Predictions of a model fitted to DFT for possibly hypothetical materials (not calculations).

Crystal; Space group; Theory; Optical dielectric constant (imaginary part, 633 nm)
CoNi7; I4/mmm; ML-r²SCAN; 23.1
Ga3NiPt4; I4/mmm; ML-r²SCAN; 22.1
La2YSbAu20; Im-3m; ML-r²SCAN; 14.0
Hf5VAl4; P4/mmm; ML-r²SCAN; 25.5
Y3Rh2Si4; C2/m; ML-r²SCAN; 15.4
Ti2ReAl3; P63/mmc; ML-r²SCAN; 23.3
Hf2TiNi4Ge4; Immm; ML-r²SCAN; 20.7
Sc4IrZn2Al; R-3m; ML-r²SCAN; 18.2
Ba3Au4In2Ga2; P-3m1; ML-r²SCAN; 13.6
RePd8Ru4W; P4/mnc; ML-r²SCAN; 32.7
AuGa2Pd; Immm; ML-r²SCAN; 21.0
ZnPd2In; P4/mmm; ML-r²SCAN; 4.6
Sr5Sn3; I4/mcm; ML-r²SCAN; 19.5
SrAgSb2; P4/nmm; ML-r2SCAN+rVV10; 2.9
YCu6NiRuO11; Fm-3m; ML-r²SCAN; 5.4
Y4Cu6P9Pd2; C2/m; ML-r²SCAN; 16.5